* CuSi on amorphous ZrO2 with 7 O/nm² between them: ML-r2SCAN (remark: a learned potential made the glass) work of separation W$_{sep}$ without relaxation 3.32 J m-2
* crystalline Ir3Ru on amorphous Al2O3: ML-r2SCAN (remark: a learned potential made the glass) work of separation W$_{sep}$ without relaxation 1.28 J m-2
* crystalline Ni$_3$Pt in contact with Al$_2$O$_3$: ML-r2SCAN (remark: a learned potential made the glass) work of separation W$_{sep}$ without relaxation 1.29 J m-2
* Ta$_3$Ru in contact with Al$_2$O$_3$, with 4.5 interfacial O atoms per nm²: ML-r2SCAN (remark: a learned potential made the glass) work of separation W$_{sep}$ without relaxation 2.54 J m-2
* Ti$_3$Ni in contact with ZrO$_2$: ML-r2SCAN (remark: a learned potential made the glass) work of separation W$_{sep}$ without relaxation 4.27 J m-2
* Sn$_3$Ir in contact with HfSiO$_4$: ML-r2SCAN (remark: a learned potential made the glass) work of separation W$_{sep}$ without relaxation 0.23 J m-2
* crystalline Nb$_3$Re in contact with ZrO$_2$: ML-r2SCAN (remark: a learned potential made the glass) work of separation W$_{sep}$ without relaxation 3.50 J m-2
* largely disordered Cd$_3$Al in contact with HfO$_2$: ML-r2SCAN (remark: a learned potential made the glass) work of separation W$_{sep}$ without relaxation 1.30 J m-2
* largely disordered MoTl on amorphous HfO2 with 7 O/nm² between them: ML-r2SCAN (remark: a learned potential made the glass) work of separation W$_{sep}$ without relaxation 2.35 J m-2
* crystalline Sb$_3$W in contact with SiO$_2$: ML-r2SCAN (remark: a learned potential made the glass) work of separation W$_{sep}$ without relaxation 0.07 J m-2
* Ni3In on amorphous SiO2: ML-r2SCAN (remark: a learned potential made the glass) work of separation W$_{sep}$ without relaxation 0.21 J m-2
* largely disordered Sr$_3$Ir in contact with Al$_2$O$_3$, with 7 interfacial O atoms per nm²: ML-r2SCAN (remark: a learned potential made the glass) work of separation W$_{sep}$ without relaxation 2.38 J m-2
* RhZn in contact with SiO$_2$: ML-r2SCAN (remark: a learned potential made the glass) work of separation W$_{sep}$ without relaxation 0.37 J m-2
* largely disordered AlAu in contact with HfO$_2$, with 7 interfacial O atoms per nm²: ML-r2SCAN (remark: a learned potential made the glass) work of separation W$_{sep}$ without relaxation 3.92 J m-2
* crystalline CuTa on amorphous Al2O3 with 4.5 O/nm² between them: ML-r2SCAN (remark: a learned potential made the glass) work of separation W$_{sep}$ without relaxation 2.73 J m-2
* crystalline Nb3VC4 on amorphous ZrO2 with 7 O/nm² between them: ML-r2SCAN (remark: a learned potential made the glass) work of separation W$_{sep}$ without relaxation 3.02 J m-2
* crystalline Ni$_3$Ir in contact with HfSiO$_4$, with 2 interfacial O atoms per nm²: ML-r2SCAN (remark: a learned potential made the glass) work of separation W$_{sep}$ without relaxation 1.09 J m-2
* largely disordered TiMo in contact with Al$_2$O$_3$, with 2 interfacial O atoms per nm²: ML-r2SCAN (remark: a learned potential made the glass) work of separation W$_{sep}$ without relaxation 3.22 J m-2
* crystalline CdNb in contact with ZrO$_2$: ML-r2SCAN (remark: a learned potential made the glass) work of separation W$_{sep}$ without relaxation 2.19 J m-2
* crystalline HfWN2 on amorphous HfO2: ML-r2SCAN (remark: a learned potential made the glass) work of separation W$_{sep}$ without relaxation 1.46 J m-2
* Hf$_3$Ta in contact with ZrO$_2$: ML-r2SCAN (remark: a learned potential made the glass) work of separation W$_{sep}$ without relaxation 4.48 J m-2
* largely disordered RuBe on amorphous Al2O3: ML-r2SCAN (remark: a learned potential made the glass) work of separation W$_{sep}$ without relaxation 2.67 J m-2
* crystalline MoSiC$_2$ in contact with ZrO$_2$: ML-r2SCAN (remark: a learned potential made the glass) work of separation W$_{sep}$ without relaxation 1.92 J m-2
* PtTi in contact with HfSiO$_4$, with 2 interfacial O atoms per nm²: ML-r2SCAN (remark: a learned potential made the glass) work of separation W$_{sep}$ without relaxation 2.26 J m-2